Please note that all values here are machine-learned estimates of the indicated method's results, not actual calculations or measurements. Some random noise has been added.

ML-estimated r²SCAN+rVV10 work of separation for an interface holding 2.3 atoms of Mg per square nanometre between TiAl(101) and baddeleyite-type HfO2(-111) (remark: this method failed a lab check: a work of adhesion's change between two substrates): 1.16 J/m2.
The segregation energy (final minus initial energy as the dopant leaves the semiconductor interior for the best interface site) for one Te atom in place of a host Ge atom sitting between the Cr film and the Ge(001) surface (remark: an idealized interface), according to ML-estimated r²SCAN, is -3.03 eV.
In the case of a film of Pd(111) on MoO2(-101) with N at a coverage of 1/2 ML at the interface (remark: this method has passed no lab check, and failed one on pairs that react), the work of separation from ML-estimated r²SCAN+rVV10 is 1.3 J/m2.
As for a single Co interstitial at the Hf/Si(110) interface (remark: an idealized interface), the interface segregation energy (lowest-energy interface site minus semiconductor bulk site) with ML-estimated r²SCAN comes out at -2.26 eV.
The table lists the ML-estimated r²SCAN relaxed work of adhesion for B-terminated ScB2(11-21) covered first with H at 0.83 monolayer coverage and then with Sb(0001) (remark: not checked against measurements) as 0.49 J/m2.
Going by ML-estimated HSE06, the binding energy (positive if they attract) (between neutral defects) for a Co interstitial defect paired with a F interstitial defect in zinc blende SiGe (modeled as an ordered alloy) should be about 1.1 eV.
Entry for a vacancy whose nearest neighbours include four P in diamond cubic Si (Fd-3m) after capturing interstitial Mn: ML-estimated HSE06 trap binding energy (last interstitial only, all species neutral, positive if trapped) = about 2.6 eV.
Applied to the CuAu(101)/MoO2(-101) boundary decorated with 2.8e14 atoms/cm² of B (remark: not checked against measurements), ML-estimated r²SCAN gives the relaxed interfacial work of separation as about 0.78 J/m2.
For Pt(111) deposited over 1/4 ML of Cl on B-terminated TiB2(0001) (remark: not checked against measurements), the ML-estimated r²SCAN relaxed adhesion energy (work per area to split the interface, minimized over which surface keeps the impurity) is 0.8 J/m2.
Going by ML-estimated HSE06, the binding energy (> 0 is attractive) for neutral pair from neutral constituents for P_Sn-Mo_Sn in α-SnO (P4/nmm) should be about 0.4 eV.
ML-estimated r²SCAN puts the interface segregation energy for C at an interstitial site at the Ge(110) face beneath a layer of IrSn2 (relaxed from COD 9009019) (remark: an idealized interface) at -1.6 eV.
For the relaxed separation work (lower of the values for leaving the impurity on the film or on the substrate) of the V(110)/PbF2(111) interface with 12.2 atoms of S per square nanometre (remark: not checked against measurements), ML-estimated r²SCAN yields about 0.0 J/m2.
